Machine-learning estimates, not calculations

{"compound": "monoclinic hafnia", "system": "(Li(Hf) + Lu(Hf)) complex", "method": "ML-predicted hybrid DFT (HSE06)", "remark": "shallow levels aren't counted", "transition level above valence band (+2/+1) [eV]": 0.18}
{"compound": "zinc blende aluminum arsenide", "system": "(F(As) + Te(As)) complex", "method": "estimated hybrid DFT (HSE06)", "remark": "shallow levels aren't counted", "transition level above valence band (+1/-1) [eV]": 1.58}